Surrogate-model predictions

| Formula | Functional | Remark | Separation work [J/m^2] |
|---|---|---|---|
| ThNi₂(0001) [P6/mmm] grown on CsPbF₃(100) [Pm3̄m] | ML-r²SCAN+rVV10 | this method failed a lab check: work of separation | 1.88 |
| Pm-3n Nb3Au(111) on Fm-3m GeTe(111) | ML-r²SCAN+rVV10 | this method failed a lab check: work of separation | 2.44 |
| Nb₂GaC(101̄0) [P6₃/mmc] grown on PbTe(100) [Fm3̄m] | ML-r²SCAN+rVV10 | this method failed a lab check: work of separation | 0.91 |
| Sc₂C(0001) [P3̄m1] grown on Tl(0001) [P6₃/mmc] | ML-r²SCAN+rVV10 | - | 1.94 |
| InGaSb₂(112) [P4̄m2] [zincblende (110)] grown on LiF(100) [Fm3̄m] | ML-r²SCAN+rVV10 | - | 0.18 |
| CuSe₂(001) [Pnnm] grown on Ag₃Sn(001) [Pmmn] | ML-r²SCAN+rVV10 | - | 1.18 |
| Ta₃AlC₂(0001) [P6₃/mmc] grown on MgF₂(101) [P4₂/mnm] | ML-r²SCAN+rVV10 | this method failed a lab check: work of separation | 1.11 |
| Ti₂AlN(101̄0) [P6₃/mmc] grown on Ru₂B₃(101̄2) [P6₃/mmc] | ML-r²SCAN+rVV10 | - | 3.93 |
| GaN(101̄0) [P6₃mc] grown on CaPtO₃(001) [Cmcm] | ML-r²SCAN+rVV10 | - | 1.9 |
| I4/mmm SrGa4(101) on Pnma Ru2Si(100) | ML-r²SCAN+rVV10 | - | 3.72 |
| CoSn(202̄1) [P6/mmm] grown on Ni(111) [Fm3̄m] | ML-r²SCAN+rVV10 | - | 3.18 |
| Ca₂Sn(100) [Pnma] grown on BN(0001) [P6₃/mmc] | ML-r²SCAN+rVV10 | - | 0.36 |
| Hf₂S(101̄2) [P6₃/mmc] grown on Th₃N₄(0001) [R3̄m] | ML-r²SCAN+rVV10 | this method failed a lab check: work of separation | 2.42 |
| NiSi₂(111) [Fm3̄m] grown on K₂SnCl₆(110) [Fm3̄m] | ML-r²SCAN+rVV10 | this method failed a lab check: work of separation | 0.34 |
| Fm-3m Ag(100) on P42/nmc HgI2(001) | ML-r²SCAN+rVV10 | this method failed a lab check: work of separation | 0.49 |
| Cr₃C₂(101) [Pnma] grown on AgAlO₂(101̄0) [P6₃/mmc] | ML-r²SCAN+rVV10 | this method failed a lab check: work of separation | 2.1 |